Surrogate-model predictions

* Pm-3m YPt3(100) on Pnma Bi2S3(100): ML-r²SCAN+rVV10 (remark: this method failed a lab check: work of separation) ideal work of separation 1.65 J/m^2